Machine-learning estimates, not calculations

tetragonal CoPt(001)/cubic LuRh₂(111) junction
functional: ML-predicted r²SCAN+rVV10
work of separation: 4.1 J/m²

F-43m GaP(110) on Fd-3m MgAl2O4(110)
functional: ML-predicted r²SCAN+rVV10
work of separation: 1.19 J/m²